Machine-learning estimates, not calculations

According to ML-predicted r²SCAN+rVV10, Fm-3m Fe3Al(100) covered by Pm-3m NbIr3(100) has a work of separation (WoS) of 6.18 J/m2. According to ML-predicted r²SCAN+rVV10, Fm-3m Al(111) on I4/mmm In(110) has a work of separation (WoS) of 1.15 J/m2. According to ML-predicted r²SCAN+rVV10, Fm-3m CaF2(111) covered by P6322 Ni3N(0001) (remark: this method failed a lab check: work of separation) has a work of separation (WoS) of 0.61 J/m2. According to ML-predicted r²SCAN+rVV10, P63/mmc Mg(0001) covered by Pm-3m Ti3InN(100) has a work of separation (WoS) of 2.03 J/m2. At the ML-predicted r²SCAN+rVV10 level, the Ni(001)–NaTaO3(010) (orthorhombic perovskite structure) interface (remark: this method failed a lab check: a work of adhesion's change between two substrates) shows an interfacial cleavage energy of 0.82 J/m2. According to ML-predicted r²SCAN+rVV10, I4/mcm Fe2B(001) covered by Cmmm Ta5B6(010) has a work of separation (WoS) of 7.11 J/m2. According to ML-predicted r²SCAN+rVV10, Fm-3m Co2MnSn(111) on Pm-3n V3Sb(100) has a work of separation (WoS) of 4.77 J/m2. According to ML-predicted r²SCAN+rVV10, I4/m Nb5Te4(110) covered by Im-3m Mo(110) has a work of separation (WoS) of 2.26 J/m2. According to ML-predicted r²SCAN+rVV10, Cmcm FeAl6(001) covered by Cmcm ZrSi2(021) has a work of separation (WoS) of 2.59 J/m2. At the ML-predicted r²SCAN+rVV10 level, the CuAu(101)–ZrSi(210) (FeB structure) interface (remark: this method has passed no lab check, and failed one on pairs that react) shows an interfacial cleavage energy of 2.8 J/m2. At the ML-predicted r²SCAN+rVV10 level, P-43m Cu3TaSe4(110) covered by Fm-3m Rh2P(110) (remark: this method failed a lab check: work of separation) shows a work of separation (WoS) of 1.22 J/m2. According to ML-predicted r²SCAN+rVV10, I41/a BaWO4(001) covered by Pmc21 AlInN2(100) [wurtzite (11-20)] has a work of separation (WoS) of 1.8 J/m2. At the ML-predicted r²SCAN+rVV10 level, R-3m LiPb(10-11) on P-3m1 Cs2PtC2(10-10) (remark: this method failed a lab check: work of separation) shows a work of separation (WoS) of 0.39 J/m2. According to ML-predicted r²SCAN+rVV10, P4/mmm Ba2Nb5O9(001) on Im-3m W(110) has a work of separation (WoS) of 2 J/m2. At the ML-predicted r²SCAN+rVV10 level, I-4 ZnGa2Te4(100) covered by Pm-3m TaIr3(100) (remark: this method failed a lab check: work of separation) shows a work of separation (WoS) of 2.36 J/m2. At the ML-predicted r²SCAN+rVV10 level, Pm-3m MgPd(111) on Fm-3m Ar(100) (remark: this method failed a lab check: work of separation) shows a work of separation (WoS) of 0.19 J/m2.